melt-quenched amorphous La2O3–SiO2–PbO (27.4 mol% La2O3, 48.4 mol% SiO2, 24.2 mol% PbO) / ML-r2SCAN+rVV10 (remark: a learned potential made the glass) / Young's modulus 63 GPa
melt-quenched amorphous SiO2–HfO2 (93 mol% SiO2, 7 mol% HfO2) / ML-r2SCAN+rVV10 (remark: a learned potential made the glass) / Young's modulus 69 GPa
LiZnAsO4 in P212121, #19 / ML-r2SCAN+rVV10 / estimated band gap 3.6 eV
amorphous As33Ge23Se28S16 / ML-r2SCAN+D3 (remark: a learned potential made the glass) / formation energy -0.1 eV/atom
Sc2OsZn in Fm-3m, #225 / ML-r²SCAN / phonon-limited resistivity at 300 K 16 μΩ cm
lizardite-1T (Mg3Si2O5(OH)4) / ML-r2SCAN+rVV10 / mean electron mass 0.5 m_e
KRa2PaAu2S8 in Immm, #71 / ML-r2SCAN+rVV10 / mean electron mass 0.9 m_e
InxGa1−xAs (x = 0.5)/In0.75Ga0.25As0.625P0.375 heterojunction, strained to InP (001) / ML-HSE06 with spin–orbit coupling (remark: this method failed a lab check) / hole barrier from the first layer into the second 0.1 eV
melt-quenched amorphous Al2O3–SrO–SiO2 (39.9 mol% Al2O3, 32.2 mol% SrO, 28 mol% SiO2) / an ML model of a learned potential / density 3.1 g/cm³
Br in Rh at 550 K / ML-r²SCAN / free energy of segregation to grain boundaries -1.4 eV
K3Rb3SrI8 in R-3m, #166 / ML-r2SCAN+rVV10 / energy of formation -1.7 eV/atom
Ba2Mg2Zn2Al3As4N3 in P321 / ML-r²SCAN / shear modulus 53 GPa
Sn(100) in contact with Li3PO4(110) / ML-r2SCAN+rVV10 (remark: this method failed a lab check) / work of separation 0.3 J/m²
BaCd on amorphous HfO2 / ML-r²SCAN (remark: a learned potential made the glass; this method failed a lab check) / effective work function 3.3 eV
BaMo2O5 in Cm, #8 / ML-r²SCAN / energy of formation -2.4 eV/atom
monoclinic HfSe3(001) with a tetragonal MgF2(110) overlayer / ML-r2SCAN+rVV10 (remark: this method failed a lab check) / work of separation 0.2 J/m²